Estimates for ideal, clean interfaces

formula, method, remark, result
tetragonal CuAu(001) deposited on tetragonal Fe2B(101), ML-r2SCAN+rVV10, -, work per unit area to separate the interface into two free surfaces 3.62 J m⁻²
CuAu(101) on a Li3PO4(010) substrate, ML-r2SCAN+rVV10, this method failed a lab check: a work of adhesion's change between two substrates, reversible work per unit area to separate the interface into two free surfaces 0.59 J m⁻²
Pca21 HfO2(100) on R-3m NaHF2(01-12), ML-r2SCAN+rVV10, -, work per unit area to separate the interface into two free surfaces 0.94 J m⁻²
cubic LaRu2(111) deposited on cubic ScPd3(100), ML-r2SCAN+rVV10, -, work per unit area to separate the interface into two free surfaces 2.95 J m⁻²